Surrogate-model predictions

* P-3m1 Hf2N2S(0001) on I41/amd TbVO4(100): ML-estimated r2SCAN+rVV10 work of separation 1.25 J/m²
* Fe$_4$N(100) [Pm-3m] deposited on MoGe$_2$(001) [Pnma]: ML-estimated r2SCAN+rVV10 work of separation 3.94 J/m²
* TiAl$_3$(001) [I4/mmm] deposited on TbZn(100) [Pm-3m]: ML-estimated r2SCAN+rVV10 work of separation 2.94 J/m²
* AlInP$_2$(100) [P-4m2] [zincblende (110)] deposited on ScAlN$_2$(110) [Pmc2$_1$] [wurtzite (10-10)]: ML-estimated r2SCAN+rVV10 work of separation 1.37 J/m²